formula & space group & case & theory & remark & VBM depth below vacuum [eV] \\
\hline
Ag3SiP7 & #11 & (100)-oriented surface, from the bulk band edges & ML-HSE06 & - & 4.91 \\
SrCaSn & #11 & (10-1)-oriented surface, from the bulk band edges & ML-r²SCAN & - & 2.79 \\
Gd12BiNb3O28 & #12 & (111)-oriented surface, from the bulk band edges & ML-HSE06 & - & 6.95 \\
NaGaSb2 & P42/mnm & (111) surface, from the bulk band edges & ML-r²SCAN+rVV10 & - & 4.27 \\
Tl3ZrF7 & #160 & (10-14)-oriented surface, from the bulk band edges & ML-HSE06 & - & 7.02 \\
ThAuSn & #216 & (110)-oriented surface, from the bulk band edges & ML-r²SCAN & - & 3.97 \\
Mg3MnO2(LaO3)2 & C2/m & (100) surface, from the bulk band edges & ML-r²SCAN+U & - & 5.60 \\
YbClF & #129 & (001)-oriented surface, from the bulk band edges & ML-r²SCAN & - & 3.53 \\
MgAl4O8 & #15 & (110)-oriented surface, from the bulk band edges & ML-r²SCAN & - & 6.79 \\
Cu3SiO5 & #7 & (010)-oriented surface, from the bulk band edges & ML-HSE06 & - & 7.52 \\
CaIrO3 & Pm-3m & (110) surface, from the bulk band edges & ML-HSE06 & - & 5.90 \\
lanthanum gallium oxide & #62 & (001)-oriented surface, from the bulk band edges & ML-HSE06 & - & 7.16 \\
Tl2Cu(SeO4)2·6H2O Tutton's salt & - & (010)-oriented surface, from the bulk band edges & ML-r²SCAN & - & 6.16 \\
Ir2O3 & Pbcn & (311) surface, from the bulk band edges & ML-r²SCAN & - & 5.67 \\
K5ScO4 & #59 & (001)-oriented surface, from the bulk band edges & ML-HSE06 & - & 2.83 \\
F5Mo2O10 & #9 & (010)-oriented surface, from the bulk band edges & ML-r²SCAN+U & - & 7.82 \\
KNdW2O8 & C2/m & (310) surface, from the bulk band edges & ML-r²SCAN & 4f levels left out & 7.32 \\
tellurium disulfide & #5 & (100)-oriented surface, from the bulk band edges & ML-HSE06 & - & 5.65 \\
titanium(IV) oxide & #205 & (111)-oriented surface, from the bulk band edges & ML-r²SCAN & - & 7.57 \\
Mg3Te2RuS3 & #57 & (110)-oriented surface, from the bulk band edges & ML-r²SCAN & - & 4.96 \\
calcium pyrotantalate & #36 & (010)-oriented surface, from the bulk band edges & ML-HSE06 & - & 7.72 \\
Ni2FeSbO6 & #14 & (10-1)-oriented surface, from the bulk band edges & ML-r²SCAN+U & - & 6.73 \\
HgCdO2 & #166 & (0001)-oriented surface, from the bulk band edges & ML-r²SCAN & - & 5.59 \\
Rb3CrH6 & #225 & (111)-oriented surface, from the bulk band edges & ML-HSE06 & - & 4.23 \\